Machine-learning estimates, not calculations

Task: estimate the estimated r2SCAN result for the Cr interstitial in the +1 charge state in zinc-blende CdTe.
Answer: long-range migration barrier 0.48 eV

Task: estimate the ML-estimated r2SCAN result for Al-site P with an adjacent Al vacancy in fcc Al.
Answer: diffusion barrier 0.97 eV

Task: estimate the ML-HSE06 result for the Lu_Ge-Mn_i pair in diamond-cubic Ge (Fd-3m).
Answer: energy lowering upon pairing, Lu_Ge(-1) + Mn_i(+1) → Lu_Ge–Mn_i(0) 0.81 eV

Q: What does ML-HSE06 give for Sc on Si's site next to Si on Hf's site in hafnon, HfSiO4?
A: The fixed-charge binding energy for Sc_Si(0) + Si_Hf(0) → Sc_Si–Si_Hf(0) is 1.31 eV.

Task: estimate the ML-predicted HSE06 result for Br occupying one O site immediately neighbouring the Al_Hf substitutional defect in HfZrO4 (Pc) (an ordered alloy).
Answer: binding energy (positive if they attract) (Al_Hf(-1) + Br_O(-1) → Al_Hf–Br_O(-2)) 0.85 eV

Task: estimate the ML-estimated HSE06 result for the 1NN complex of the Ga monovacancy with Sn at a site normally held by Zn in crystalline InGaZnO4, with Ga and Zn ordered in rows.
Answer: neutral complex dissociation energy 4.48 eV

Task: estimate the estimated HSE06 result for a complex of a Li_In substitution and substitutional Y on the In sublattice in bixbyite In2O3.
Answer: binding energy of the 0 complex 0.29 eV

Q: What does ML-estimated HSE06 give for a vacant O site adjacent to Nb occupying one Ge site in quartz-type GeO2 (remark: shallow levels aren't counted)?
A: The E(0/-1) − E_VBM is 5.45 eV.

Q: What does estimated HSE06 give for C in place of one O atom beside a Be_Ti substitution in anatase TiO2 (remark: shallow levels aren't counted)?
A: The transition level above valence band (+4/+2) is 2.71 eV.

Task: estimate the surrogate DFT-HSE06 result for a pair made of vanadium at an interstitial site and Hf on the Zr site in monoclinic ZrO₂ (P2₁/c, #14).
Answer: binding energy (positive if they attract) (Hf_Zr(0) + vanadium_i(+1) → Hf_Zr–vanadium_i(+1)) 0.04 eV

Task: estimate the ML-HSE06 result for the first-neighbour pair formed by Be substituting for Si and substitutional Mg on the Si site in SiGe, ordered as zinc blende (the real alloy is random).
Answer: energy gain upon Be_Si(-2) + Mg_Si(0) → Be_Si–Mg_Si(-2) 0.15 eV

Q: What does ML-HSE06 give for vacancy-mediated C_O (V_O partner) carrying total charge -2 in BeO (wurtzite)?
A: The long-range migration barrier is 5.23 eV.

Q: What does ML-HSE06 give for Sc migration by the interstitial mechanism in La2O3 (P-3m1) (hexagonal, charge +3)?
A: The long-range migration barrier is 1.31 eV.

Q: What does surrogate HSE06 give for a vacancy of Si next to interstitial Mn in diamond cubic Si (Fd-3m)?
A: The binding energy at E_F = the conduction band's bottom is 2.78 eV.

Task: estimate the ML-HSE06 result for P on Ga's site next to interstitial F in wurtzite GaN.
Answer: binding energy with pair and constituents neutral 3.27 eV

Task: estimate the estimated HSE06 result for the nearest-neighbour pair of a single Fe interstitial and the Fe-on-Si substitution in beta-Si3N4 (P63/m).
Answer: binding energy (positive if they attract) (Fe_Si(-2) + Fe_i(0) → Fe_Si–Fe_i(-2)) 1.03 eV

Task: estimate the surrogate HSE06 result for the O-on-Hf substitution adjacent to Cu occupying one Hf site in HfO2 (Pca21).
Answer: binding energy associated with Cu_Hf(-3) + O_Hf(-2) → Cu_Hf–O_Hf(-5) 0.07 eV

Task: estimate the estimated HSE06 result for a complex of Sc on the Ga sublattice and Na at an interstitial site at nearest-neighbour separation in beta-Ga2O3 (C2/m).
Answer: binding energy (positive if they attract) (between neutral defects) 0.07 eV

Task: estimate the ML-estimated r2SCAN result for migration of interstitial Pt in BN (F-43m) (zinc-blende, charge +2).
Answer: energy barrier for diffusion (excluding formation) 2.42 eV

Task: estimate the ML-estimated HSE06 result for the C_Al-Si_O complex in α-Al2O3.
Answer: pair binding energy (C_Al(0) + Si_O(-1) → C_Al–Si_O(-1)) 5.15 eV

Q: What does ML-estimated HSE06 give for S replacing a P atom paired with a K interstitial in zinc-blende InP (remark: shallow levels aren't counted)?
A: The ε(+2/0) − E_V is 1.33 eV.

Task: estimate the ML-HSE06 result for Cl in place of one O atom paired with a V_Mg vacancy in B1 MgO (remark: shallow levels aren't counted).
Answer: transition level above valence band (+1/0) 0.72 eV

Q: What does surrogate r2SCAN give for the 0 state of mobile interstitial Mo in orthorhombic Si2N2O?
A: The migration barrier is 0.55 eV.

Task: estimate the surrogate HSE06 result for the Al_Ga-Si_Ga complex in In0.5Ga0.5As, with In and Ga in alternate (001) planes (the real alloy is mostly random).
Answer: pair binding energy for a Fermi level at mid-gap -0.03 eV

Task: estimate the ML-predicted HSE06 result for a Zn atom at an interstitial site beside P on the Zn site in wurtzite ZnO (P63mc).
Answer: pair binding energy (P_Zn(+3) + Zn_i(+2) → P_Zn–Zn_i(+5)) -2.3 eV

Q: What does ML-predicted HSE06 give for interstitial Be next to interstitial N in zinc-blende GaP (F-43m)?
A: The binding energy at E_F = the conduction band's bottom is 1.06 eV.

Task: estimate the ML-HSE06 result for Sc on Si's site next to interstitial Cu in 4H-SiC (remark: shallow levels aren't counted).
Answer: ε(+1/0) referenced to the valence band edge 0.19 eV

Task: estimate the ML-predicted HSE06 result for one Li atom in place of a host Al atom with As at a site normally held by N as its nearest neighbour in wurtzite AlN (remark: shallow levels aren't counted).
Answer: ε(0/-1) measured down from the conduction band edge 3.37 eV

Task: estimate the ML-predicted r2SCAN result for Re(i) in charge state +1 in CaF2 (fluorite-type).
Answer: activation energy for migration 2.12 eV

Q: What does estimated HSE06 give for a nearest-neighbor pair of lanthanum replacing a tin atom and iodine in place of one oxygen atom in rutile SnO2 (remark: shallow levels aren't counted)?
A: The transition level above valence band (+4/+2) is 0.44 eV.

Q: What does estimated HSE06 give for the Li_Zn-S_Se pair in cubic ZnSe?
A: The complex binding energy, Li_Zn(-1) + S_Se(0) → Li_Zn–S_Se(-1) is 0.18 eV.

Q: What does ML-HSE06 give for a complex of the Cu_Si substitutional defect and the F interstitial at nearest-neighbour separation in α-quartz SiO2 (P3221) (remark: shallow levels aren't counted)?
A: The 0/-1 thermodynamic level (from VBM) is 1.87 eV.